Formula, Theory, Remark, n-type SBH [eV]
cubic TiC(100)/triclinic HfZrO₄(001) [baddeleyite (001)], ML-r2SCAN+rVV10 with HSE06 band edges, this method failed a lab check, 2.19
hexagonal Ho(0001)/cubic AlAs(110), ML-r2SCAN+rVV10 with HSE06 band edges, this method failed a lab check; 4f levels left out, 0.70
Fm-3m Ca(111) on Pmc21 AlGaN2(010) [wurtzite (10-10)], ML-r2SCAN+rVV10 with HSE06 band edges, this method failed a lab check, 2.07
Pnma SrRuO3(100) on I-42d CuBSe2(101), ML-r2SCAN+rVV10 with HSE06 band edges, this method failed a lab check, 1.82
fcc Ag(100)/trirutile Bi₂MgO₆(110), ML-r2SCAN+rVV10 with HSE06 band edges, this method failed a lab check, -0.80
tetragonal TaP(001)/wolframite InNbO₄(11-1), ML-r2SCAN+rVV10 with HSE06 band edges, this method failed a lab check, 0.79
Fd-3m LuIr2(100) on C2/c Ba2ZnO3(001), ML-r2SCAN+rVV10 with HSE06 band edges, this method failed a lab check, 1.10
bcc Ta(110)/orthorhombic MgGeN₂(010), ML-r2SCAN+rVV10 with HSE06 band edges, this method failed a lab check, 1.32
Pnma NiSi(001) on Fm-3m LuN(100), ML-r2SCAN+rVV10 with HSE06 band edges, this method failed a lab check, -0.19
tetragonal TiAl(110)/orthorhombic Sb₂Se₃(100), ML-r2SCAN+rVV10 with HSE06 band edges, this method failed a lab check, 0.49
hexagonal NbN(10-10)/α-BiNbO₄(010), ML-r2SCAN+rVV10 with HSE06 band edges, this method failed a lab check, 2.96
orthorhombic Nb₃B₄(001)/rock-salt CdO(100), ML-r2SCAN+rVV10 with HSE06 band edges, this method failed a lab check, -1.07
tetragonal NbAs(001)/tetragonal CuAlS₂(101), ML-r2SCAN+rVV10 with HSE06 band edges, this method failed a lab check, 1.59
Pm-3m CoAl(110) on P2/c GdTaO4(010), ML-r2SCAN+rVV10 with HSE06 band edges, this method failed a lab check; 4f levels left out, 1.00
tetragonal Zr₃Te(100)/orthorhombic MgB₇(010), ML-r2SCAN+rVV10 with HSE06 band edges, this method failed a lab check, 0.79
cubic SrPd₂(111)/fluorite ThO₂(111), ML-r2SCAN+rVV10 with HSE06 band edges, this method failed a lab check, 1.73